Values estimated by a neural network for materials that may not exist

| formula | space group | system | theory | remark | result |
|---|---|---|---|---|---|
| Li(100) deposited on GaSb(111)A | - | - | ML-r2SCAN+rVV10 | this method failed a lab check | work of separation 1.67 J/m² |
| TiAl on AlN(000-1) | - | - | ML-r2SCAN with HSE06 band edges | this method failed a lab check | electron barrier 1.19 eV |
| Mo6Ta2CN3 | P-6m2 | neutral point defect Vac_Mo, Mo-rich | ML-DFT (r2SCAN) | - | formation energy 2.09 eV |
| HfSb | Cmcm | - | ML-DFT (r2SCAN) | - | shear modulus 59 GPa |
| Ca3SbS5 | P6_3/mcm | (11-20) facet | ML-DFT (r2SCAN) | - | work function 3.73 eV |
| β-AlGaO3/β-Al0.5In0.25Ga1.25O3, (−201) orientation, at the in-plane lattice constant of β-Al0.5Ga1.5O3 | - | - | an ML model of a dielectric-dependent hybrid + spin-orbit coupling | this method failed a lab check | hole barrier from the first layer into the second -0.38 eV |
| ordered K0.25Na0.75N3 | P422 | - | ML-DFT (r2SCAN) | - | shear modulus 14.4 GPa |
| BiTi on amorphous HfSiO4 | - | - | ML-DFT (r2SCAN) | a learned potential made the glass; this method failed a lab check | effective work function 4.26 eV |
| HfRu/GaSb(001) | - | - | ML-r2SCAN with HSE06 band edges | this method failed a lab check | electron barrier 0.38 eV |
| InKSe2 | C2/c | K/In site exchange, charge: 0 | ML-r2SCAN+rVV10 | - | energy to exchange two nearby atoms 2.19 eV |
| W4Y8S3O21 | C2/c | - | ML-DFT (r2SCAN) | - | electronic permittivity by r2SCAN 5.15 |
| BeFe2 | I4/mmm | neutral point defect Vac_Fe, Fe-rich | ML-DFT (r2SCAN) | - | formation energy 1.83 eV |
| Mo3Ga/Si(110), with interfacial Ge | - | - | ML-r2SCAN with HSE06 band edges | this method failed a lab check | electron barrier 0.45 eV |
| LaScO3/SrZr0.75Ti0.25O3, (001) orientation, at the in-plane lattice constant of SrHfO3 | - | - | an ML model of a dielectric-dependent hybrid + spin-orbit coupling | this method failed a lab check | hole barrier from the first layer into the second 0.22 eV |
| In0.0625Ga0.9375As/In0.6875Al0.3125P, (001) orientation, at the in-plane lattice constant of InP | - | - | ML-HSE06 + spin-orbit coupling | this method failed a lab check | hole barrier from the first layer into the second 0.65 eV |
| MgCdSnO4 | Imma | - | ML-DFT (r2SCAN) | without LO-TO splitting | highest zone-center phonon 648 cm⁻¹ |
| Sr2GeSi2 | C2/m | - | ML-DFT (r2SCAN) | - | predicted band gap 0.00 eV |
| amorphous Al48Hf31Zr21 oxide | - | - | ML-r2SCAN+rVV10 | a learned potential made the glass | formation energy -3.49 eV/atom |
| ThRbTe4 | P4/nbm | (110) facet | ML-r2SCAN+rVV10 | - | surface energy 0.43 J/m² |
| MgBeSi2N4 | I-4 | (110) surface | ML-r2SCAN+rVV10 | - | surface energy 2.51 J/m² |
| stack of two Nb3SbSe8 monolayers | - | - | ML-r2SCAN+rVV10 | this method failed a lab check | work of separation 0.346 J/m² |
| CaPdF6(01-12)/ScF3(110) heterostructure | - | - | ML-r2SCAN+rVV10 with HSE06 band edges | - | valence offset (film less substrate) 0.94 eV |
| ZnTe(110) deposited on fcc Co(111) | - | - | ML-r2SCAN+rVV10 | this method failed a lab check | work of separation 1.75 J/m² |
| Cu3Au(111)/CaWO4(112) interface | - | - | ML-r2SCAN+rVV10 | this method failed a lab check | work of separation 0.60 J/m² |